Estimated by a model fitted to DFT

Ba4As2O (101) with a TiB2 (0001) overlayer
functional: ML-predicted r2SCAN+rVV10
remark: this method failed a lab check: work of separation
W_sep: 1.76 J m-2

YNiSb (110) with a VNi3 (101) overlayer
functional: ML-predicted r2SCAN+rVV10
remark: this method failed a lab check: work of separation
W_sep: 3.36 J m-2

Pm-3m VTc(110) on P-31m SrSb2O6(10-11)
functional: ML-predicted r2SCAN+rVV10
remark: this method failed a lab check: work of separation
W_sep: 2.84 J m-2

Pnma K2SO4(100) on R3m MoS2(0001)
functional: ML-predicted r2SCAN+rVV10
W_sep: 0.2 J m-2

I4/mmm Pa(101) on I41/amd ZrSiO4(110)
functional: ML-predicted r2SCAN+rVV10
remark: this method failed a lab check: work of separation
W_sep: 1.94 J m-2

FeGa3 (111) with a PdHg (110) overlayer
functional: ML-predicted r2SCAN+rVV10
remark: this method failed a lab check: work of separation
W_sep: 2.23 J m-2

HfSe3 (001) with a LaNi2 (100) overlayer
functional: ML-predicted r2SCAN+rVV10
remark: this method failed a lab check: work of separation
W_sep: 1.71 J m-2

Pm-3n Nb3Pt(110) on C2/c LiTa3O8(110)
functional: ML-predicted r2SCAN+rVV10
remark: this method failed a lab check: work of separation
W_sep: 2.76 J m-2

Fm-3m Al(100) on I41/a CaZnF4(001)
functional: ML-predicted r2SCAN+rVV10
remark: this method failed a lab check: work of separation
W_sep: 0.76 J m-2

I41/a SrMoO4(001) on I41/a AgTcO4(001)
functional: ML-predicted r2SCAN+rVV10
W_sep: 0.96 J m-2

SrMg2N2 (10-11) with an In6S7 (001) overlayer
functional: ML-predicted r2SCAN+rVV10
W_sep: 0.5 J m-2

FeNi3 (111) with a PdHg (110) overlayer
functional: ML-predicted r2SCAN+rVV10
W_sep: 3 J m-2

P-31c Ti6O(10-10) on Im-3m Ta(110)
functional: ML-predicted r2SCAN+rVV10
W_sep: 4.23 J m-2

AlNbO4 (001) with a LuPd (100) overlayer
functional: ML-predicted r2SCAN+rVV10
remark: this method failed a lab check: work of separation
W_sep: 2.01 J m-2

La2O2S (0001) with a WS2 (0001) overlayer
functional: ML-predicted r2SCAN+rVV10
W_sep: 0.36 J m-2

Pt3Te4 (0001) with a Na (110) overlayer
functional: ML-predicted r2SCAN+rVV10
W_sep: 1.02 J m-2

Bi2Ru2O7 (111) with a Ti5Si3 (0001) overlayer
functional: ML-predicted r2SCAN+rVV10
W_sep: 4.51 J m-2

I4/mcm CuAl2(110) on R3m Sb2TeSe2(0001)
functional: ML-predicted r2SCAN+rVV10
remark: this method failed a lab check: work of separation
W_sep: 0.56 J m-2

SrMg2As2 (10-11) with a Hf (10-10) overlayer
functional: ML-predicted r2SCAN+rVV10
remark: this method failed a lab check: work of separation
W_sep: 1.62 J m-2

P63/mmc Mo2GaC(10-10) on I4/mmm OsAl2(001)
functional: ML-predicted r2SCAN+rVV10
remark: this method failed a lab check: work of separation
W_sep: 2.93 J m-2

Fm-3m Ag(111) on I41md NbAs(101)
functional: ML-predicted r2SCAN+rVV10
W_sep: 1.88 J m-2

Zr2Ni (110) with an ErMg (111) overlayer
functional: ML-predicted r2SCAN+rVV10
W_sep: 3.46 J m-2

Pt(111) on Ta2C(01−12) (anti-CdI2 structure)
functional: ML-predicted r2SCAN+rVV10
remark: this method has passed no lab check, and failed one on pairs that react
W_sep: 5.04 J m-2

Pd3S (111) with an α-W (100) overlayer
functional: ML-predicted r2SCAN+rVV10
W_sep: 5.05 J m-2